## BiUNa$_{5}$SbSe$_{8}$ [P2$_{1}$/c, no. 14]
ML-r2SCAN and r2SCAN+rVV10 results
static dielectric constant: 27

## Ca2AuGe3 [Fddd], neutral Au vacancy, Au-rich
ML-r²SCAN results
formation energy: 1.5 eV

## amorphous Bi$_{2}$O$_{3}$/PbO-doped TiO$_{2}$ (9.3 mol% Bi$_{2}$O$_{3}$ and 7.7 mol% PbO)
ML-r2SCAN+rVV10 results
remark: a learned potential made the glass
formation energy: -2.9 eV/atom

## F-43m ZnS(100) on F-43m ZnTe(110)
ML-r2SCAN+rVV10 with HSE06 band edges results
valence offset (film less substrate): -1.2 eV